Rough figures, taken from calculations and perturbed at random.

The predicted barrier height for electrons going from InAs0.75P0.25 to InAs for an InAs1−xPx (x = 0.25)/InAs heterostructure, coherently strained to (001)-oriented GaSb, using approximate HSE06 with spin–orbit coupling, is 0.01 eV.
Here the barrier height for electrons going from Si0.6875Ge0.3125 to Si0.8125Ge0.1875 for a Si1−xGex (x = 0.3125)/Si1−xGex (x = 0.1875) heterostructure, coherently strained to (001)-oriented Si0.75Ge0.25 is given by approximate HSE06 with spin–orbit coupling as about -0.04 eV.
The barrier height for electrons going from β-AlIn0.5Ga0.5O3 to β-Al0.5In0.25Ga1.25O3 for a β-AlInxGa1−xO3 (x = 0.5)/β-Al0.5In0.25Ga1.25O3 heterostructure, coherently strained to (010)-oriented β-In0.25Ga1.75O3, according to approximate dielectric-dependent hybrid with spin–orbit coupling, is about 0.10 eV.
The short answer is that the approximate dielectric-dependent hybrid with spin–orbit coupling barrier height for electrons going from β-Al0.25In0.5Ga1.25O3 to β-Al1.25Ga0.75O3 for a β-Al0.25In0.5Ga1.25O3/β-(AlxGa1−x)2O3 (x = 0.625) heterostructure, coherently strained to (010)-oriented β-Ga2O3 is 1.55 eV.
Method: approximate HSE06 with spin–orbit coupling; property: barrier height for electrons going from In0.9375Ga0.0625As0.3125P0.6875 to In0.8125Al0.1875P; structure: an In0.9375Ga0.0625As0.3125P0.6875/InxAl1−xP (x = 0.8125) heterostructure, coherently strained to (001)-oriented InP; value: about 0.3 eV.
As for an AlAs1−xPx (x = 0.8125)/AlxGa1−xP (x = 0.25) heterostructure, coherently strained to (001)-oriented Al0.375Ga0.625P, the barrier height for electrons going from AlAs0.1875P0.8125 to Al0.25Ga0.75P with approximate HSE06 with spin–orbit coupling comes out at about 0.35 eV.
Estimated barrier height for electrons going from In0.125Ga0.875As to Al0.6875Ga0.3125As for an InxGa1−xAs (x = 0.125)/AlxGa1−xAs (x = 0.6875) heterostructure, coherently strained to (001)-oriented GaAs (approximate HSE06 with spin–orbit coupling): about 0.4 eV.
For the barrier height for electrons going from MgTe to Hg0.3125Cd0.6875Se0.125Te0.875 of a MgTe/Hg0.3125Cd0.6875Se0.125Te0.875 heterostructure, coherently strained to (001)-oriented MgTe, approximate HSE06 with spin–orbit coupling yields about -1.6 eV.
According to approximate HSE06 with spin–orbit coupling, the barrier height for electrons going from Zn0.0625Cd0.9375Te to CdSe0.1875Te0.8125 for a ZnxCd1−xTe (x = 0.0625)/CdSe1−xTex (x = 0.8125) heterostructure, coherently strained to (001)-oriented Hg0.5625Cd0.4375Te equals about -0.26 eV.
Turning to an In0.0625Al0.3125Ga0.625P/GaP heterostructure, coherently strained to (001)-oriented GaP, the approximate HSE06 with spin–orbit coupling barrier height for electrons going from In0.0625Al0.3125Ga0.625P to GaP amounts to 0.1 eV.
Question: For a CdxMg1−xTe (x = 0.9375)/CdSe1−xTex (x = 0.8125) heterostructure, coherently strained to (001)-oriented CdTe, what is the barrier height for electrons going from Cd0.9375Mg0.0625Te to CdSe0.1875Te0.8125 in approximate HSE06 with spin–orbit coupling? Answer: -0.3 eV.
With the approximate HSE06 with spin–orbit coupling functional, the barrier height for electrons going from In0.0625Al0.9375P to AlAs0.1875P0.8125 for In0.0625Al0.9375P/AlAs0.1875P0.8125 on GaP(001) works out to 0.02 eV.
Approximate HSE06 with spin–orbit coupling puts the barrier height for electrons going from Al0.375Ga0.625P0.625Sb0.375 to MgS0.625Se0.375 for an Al0.375Ga0.625P0.625Sb0.375/MgS1−xSex (x = 0.375) heterostructure, coherently strained to (110)-oriented AlAs (remark: this method failed a lab check: barrier for electrons) at about 0.15 eV.
The predicted barrier height for electrons going from Si0.78125Ge0.21875 to Si0.65625Ge0.34375 for Si0.78125Ge0.21875/Si0.65625Ge0.34375 on Si0.75Ge0.25(110), using approximate HSE06 with spin–orbit coupling, is 0.24 eV.
The approximate HSE06 with spin–orbit coupling value of the barrier height for electrons going from GaAs0.5625P0.4375 to GaAs0.75P0.25 for a GaAs1−xPx (x = 0.4375)/GaAs1−xPx (x = 0.25) heterostructure, coherently strained to (110)-oriented GaAs is 0.0 eV.
Approximate HSE06 with spin–orbit coupling | an InP1−xSbx (x = 0.5625)/In0.1875Ga0.8125As0.375Sb0.625 heterostructure, coherently strained to (001)-oriented GaSb | barrier height for electrons going from InP0.4375Sb0.5625 to In0.1875Ga0.8125As0.375Sb0.625 | 0.04 eV
Method: approximate dielectric-dependent hybrid with spin–orbit coupling; property: barrier height for electrons going from NaNbO3 to YScO3; structure: a NaNbO3/YScO3 heterostructure, coherently strained to (001)-oriented GdScO3 (remark: this method failed a lab check: barrier for electrons); value: about 3.34 eV.
With approximate HSE06 with spin–orbit coupling, the barrier height for electrons going from GaSb to In0.625Al0.375P0.375Sb0.625 for a GaSb/In0.625Al0.375P0.375Sb0.625 heterostructure, coherently strained to (001)-oriented GaSb is about 0.1 eV.
